Learned estimates of DFT results for real and hypothetical materials (not calculations).

Within ML-r²SCAN, triclinic MgAl$_{3}$In$_{5}$Ir$_{2}$ in P$\bar{1}$ is found to have an ε$_{2}$ at 1 eV excluding the intraband (Drude) term of 34.8.
Within ML-r²SCAN, tetragonal CuZnAl$_{3}$ in I4mm is found to have an ε$_{2}$ at 1 eV excluding the intraband (Drude) term of 34.9.
Within ML-r²SCAN, orthorhombic Y$_{3}$NiAu in Pmmn is found to have an ε$_{2}$ at 1 eV excluding the intraband (Drude) term of 31.2.
Within ML-r2SCAN+rVV10, tetragonal CaYSe$_{2}$ in I4$_{1}$/amd is found to have an ε$_{2}$ at 1 eV excluding the intraband (Drude) term of 2.85.
monoclinic Bi$_{2}$SiTe$_{5}$ in C2/m was studied in ML-r2SCAN+rVV10, where its ε$_{2}$ at 1 eV excluding the intraband (Drude) term equals 9.8.
HfCrP4 in Immm was studied in ML-r²SCAN, where its ε$_{2}$ at 1 eV excluding the intraband (Drude) term equals 18.1.
tetragonal Zr$_{3}$NbNi$_{4}$Sn$_{5}$Ir$_{3}$ in P4/mmm was studied in ML-r²SCAN, where its ε$_{2}$ at 1 eV excluding the intraband (Drude) term equals 26.3.
Within ML-r²SCAN, tetragonal Hf$_{2}$YPdN in P4/mmm is found to have an ε$_{2}$ at 1 eV excluding the intraband (Drude) term of 21.8.
Zr5In2Sn in I4/mmm was studied in ML-r²SCAN, where its ε$_{2}$ at 1 eV excluding the intraband (Drude) term equals 37.3.
hexagonal Mn$_{3}$Sn$_{2}$Ge in P6/mmm was studied in ML-r²SCAN, where its ε$_{2}$ at 1 eV excluding the intraband (Drude) term equals 25.3.
Within ML-r²SCAN, tetragonal La$_{2}$Zn$_{3}$Ga$_{5}$ in P$\bar{4}$m2 is found to have an ε$_{2}$ at 1 eV excluding the intraband (Drude) term of 40.4.
Within ML-r²SCAN, orthorhombic Ni$_{4}$ZnO$_{2}$ in Cmcm is found to have an ε$_{2}$ at 1 eV excluding the intraband (Drude) term of 29.5.
Within ML-r²SCAN, orthorhombic YSc$_{18}$Po$_{9}$Se$_{4}$N$_{6}$ in Cmc2$_{1}$ is found to have an ε$_{2}$ at 1 eV excluding the intraband (Drude) term of 12.3.
Within ML-r²SCAN, hexagonal GeSbSn in P$\bar{6}$2m is found to have an ε$_{2}$ at 1 eV excluding the intraband (Drude) term of 45.6.
Within ML-r²SCAN, trigonal Sc$_{5}$V$_{2}$P$_{12}$Ir$_{19}$ in P31m is found to have an ε$_{2}$ at 1 eV excluding the intraband (Drude) term of 24.8.
orthorhombic Fe$_{3}$Ni$_{2}$Au in Cmmm was studied in ML-r²SCAN, where its ε$_{2}$ at 1 eV excluding the intraband (Drude) term equals 19.8.
Within ML-r²SCAN, orthorhombic Ti$_{3}$OsSi$_{7}$ in Cmcm is found to have an ε$_{2}$ at 1 eV excluding the intraband (Drude) term of 32.6.
Within ML-r²SCAN, tetragonal Ta$_{2}$Ti$_{12}$Mn$_{2}$Re$_{4}$Ru$_{6}$W in I4/mmm is found to have an ε$_{2}$ at 1 eV excluding the intraband (Drude) term of 31.7.
rhombohedral Sc$_{4}$ZnCuAl$_{2}$ in R$\bar{3}$m was studied in ML-r²SCAN, where its ε$_{2}$ at 1 eV excluding the intraband (Drude) term equals 13.9.
Within ML-r²SCAN, cubic Sr$_{21}$Y$_{3}$Al$_{32}$Ag$_{8}$ in P$\bar{4}$3m is found to have an ε$_{2}$ at 1 eV excluding the intraband (Drude) term of 31.0.
cubic Ce$_{2}$Pu$_{4}$Th$_{4}$Ti$_{2}$N$_{21}$ in Fd$\bar{3}$m was studied in ML-r²SCAN, where its ε$_{2}$ at 1 eV excluding the intraband (Drude) term equals 8.4.
Within ML-r²SCAN, trigonal V$_{4}$Au$_{2}$CN in P3m1 is found to have an ε$_{2}$ at 1 eV excluding the intraband (Drude) term of 43.2.
Within ML-r²SCAN, trigonal V$_{3}$Ag$_{5}$Pd$_{3}$Au$_{5}$ in P$\bar{3}$ is found to have an ε$_{2}$ at 1 eV excluding the intraband (Drude) term of 46.3.
trigonal TaHfCS$_{2}$ in P3m1 was studied in ML-r2SCAN+rVV10, where its ε$_{2}$ at 1 eV excluding the intraband (Drude) term equals 3.21.
tetragonal Ba$_{3}$LaMg$_{3}$Zn$_{8}$InNi$_{4}$ in P4/mmm was studied in ML-r²SCAN, where its ε$_{2}$ at 1 eV excluding the intraband (Drude) term equals 24.0.
Within ML-r²SCAN, tetragonal BaZn$_{2}$Ga$_{2}$ in P4/nmm is found to have an ε$_{2}$ at 1 eV excluding the intraband (Drude) term of 20.9.
tetragonal CoAuSb in P4/nmm was studied in ML-r²SCAN, where its ε$_{2}$ at 1 eV excluding the intraband (Drude) term equals 29.8.
Within ML-r2SCAN+rVV10, AuSn4Te2S in P2/m is found to have an ε$_{2}$ at 1 eV excluding the intraband (Drude) term of 43.1.
Within ML-r²SCAN, tetragonal ZrNb$_{2}$GaN in P4/mmm is found to have an ε$_{2}$ at 1 eV excluding the intraband (Drude) term of 31.8.
orthorhombic Al$_{2}$V$_{7}$Si$_{21}$GeRh$_{7}$ in Cmmm was studied in ML-r²SCAN, where its ε$_{2}$ at 1 eV excluding the intraband (Drude) term equals 21.0.
tetragonal Ce$_{2}$DyYGa$_{12}$As in I$\bar{4}$m2 was studied in ML-r²SCAN, where its ε$_{2}$ at 1 eV excluding the intraband (Drude) term equals 51.4.
orthorhombic Ta$_{3}$Pt$_{4}$Ag$_{4}$ in Amm2 was studied in ML-r²SCAN, where its ε$_{2}$ at 1 eV excluding the intraband (Drude) term equals 34.0.